Li2AsPWO8 (#63) | ML-r2SCAN+U shifted to the HSE06 gap | α at 589 nm (direct transitions only): 0.0 per μm
Cr6SrRb18O28 (#3) | ML-r2SCAN shifted to the HSE06 gap | α at 589 nm (direct transitions only): 0.0 per μm
Rb5KI6 (C2/m) | ML-r2SCAN+rVV10 shifted to the HSE06 gap | α at 589 nm (direct transitions only): 0.0 per μm
AgLaPoSe (#166) | ML-r2SCAN+rVV10 shifted to the HSE06 gap | α at 589 nm (direct transitions only): 2.9 per μm